Estimated by a model fitted to DFT

surrogate r2SCAN+rVV10 run on Co2FeSi(100) on top of ScS(100) finished: work of interfacial separation = 2.24 J m-2
surrogate r2SCAN+rVV10 run on ZrH2(101) on top of MgGeP2(100) (remark: this method failed a lab check: work of separation) finished: work of interfacial separation = 1.9 J m-2
surrogate r2SCAN+rVV10 run on tetragonal PbTiO3(100) on top of SrZn2P2(10-11) finished: work of interfacial separation = 1.2 J m-2
surrogate r2SCAN+rVV10 run on InSb(100) on top of Na2PtO2(001) finished: work of interfacial separation = 0.65 J m-2
surrogate r2SCAN+rVV10 run on BaCu2S2(001) on top of RbLuSe2(10-14) finished: work of interfacial separation = 1.31 J m-2
surrogate r2SCAN+rVV10 run on Rh(111) coating on orthorhombic perovskite-type LaGaO3(100) (remark: this method failed a lab check: a work of adhesion's change between two substrates) finished: work of separation (WoS) = 1.61 J m-2
surrogate r2SCAN+rVV10 run on Pm-3m YZn(111) on C2/c CaGa4O7(20-1) (remark: this method failed a lab check: work of separation) finished: work of interfacial separation = 3.27 J m-2
surrogate r2SCAN+rVV10 run on Co2MnSi(110) on top of Sn(110) finished: work of interfacial separation = 2.36 J m-2
surrogate r2SCAN+rVV10 run on tetragonal BaTiO3(100) on top of Cs2HgO2(001) finished: work of interfacial separation = 0.42 J m-2
surrogate r2SCAN+rVV10 run on NbPd3(112) on top of IrGe(001) finished: work of interfacial separation = 3.43 J m-2
surrogate r2SCAN+rVV10 run on Ba3SnO(110) on top of Co2MnAl(110) finished: work of interfacial separation = 1.25 J m-2
surrogate r2SCAN+rVV10 run on Hf5Te4(100) on top of InTe(111) finished: work of interfacial separation = 0.86 J m-2